Q: What does ML-DFT (r2SCAN) give for the (101̄2) facet of Ca₂Tl₂O₅ (No. 194)?
A: The IP is 5.09 eV.

Task: estimate the ML-r²SCAN+rVV10 result for the (101) facet of La₂Se₂S (No. 62).
Answer: IP 5.64 eV

Q: What does ML-DFT (r2SCAN) give for the (100) facet of Zn₆K₂O₇ (No. 136)?
A: The IP is 4.62 eV.

Q: What does ML-DFT (r2SCAN) give for the (001) facet of In₃NaAs₂Se₂ (No. 115)?
A: The IP is 3.73 eV.

Task: estimate the ML-DFT (r2SCAN) result for the (010) facet of SrGeN₂ (No. 29).
Answer: IP 2.76 eV

Q: What does ML-DFT (r2SCAN) give for the (010) facet of Al₃LaS₆ (No. 31)?
A: The IP is 6.55 eV.

Q: What does ML-r²SCAN+rVV10 give for the (101̄) facet of SiBrF₃ (No. 4)?
A: The IP is 8.41 eV.

Q: What does ML-DFT (r2SCAN) give for the (210) facet of AlScZnGeN₄ (No. 7)?
A: The IP is 4.88 eV.

Task: estimate the ML-r²SCAN+U result for the (100) facet of Sn₂Cr₂TlNaO₈ (No. 10).
Answer: IP 5.05 eV

Task: estimate the ML-r²SCAN+rVV10 result for the (011̄2) facet of Bi₂TeSe₂ (No. 166).
Answer: IP 5.38 eV

Task: estimate the ML-DFT (r2SCAN) result for the (010) facet of Zn₄CsP₃ (No. 63).
Answer: IP 2.29 eV

Task: estimate the ML-r²SCAN+rVV10 result for the (111) surface of Fr2GdScO4 (P2/m).
Answer: IP 3.27 eV